# Predictions of a model fitted to DFT

At the ML-r²SCAN and r²SCAN+rVV10 level, PtGeS3 (C2/m, #12) shows a low-frequency dielectric constant of 8.4. According to ML-DFT (r2SCAN), Rb3ZrBP6 (P-3, #147) has a low-frequency dielectric constant of 9.3. At the ML-DFT (r2SCAN) level, Rb3Na3B2S6 (P-3m1, #164) shows a low-frequency dielectric constant of 7.0. At the ML-DFT (r2SCAN) level, lanthanum(III) fluoride (P6_3cm, #185) shows a low-frequency dielectric constant of 13.5.